| Crystal | Method | Remark | Result |
|---|---|---|---|
| AlAs0.0625P0.6875Sb0.25/Ge on Ge(001) | ML-HSE06+SOC | this method failed a lab check | conduction-band edge of Ge above that of AlAs0.0625P0.6875Sb0.25 0.2 eV |
| In0.625Al0.375As0.375Sb0.625/In0.3125Al0.6875As on InAs(001) | ML-HSE06+SOC | this method failed a lab check | conduction-band edge of In0.3125Al0.6875As above that of In0.625Al0.375As0.375Sb0.625 0.0 eV |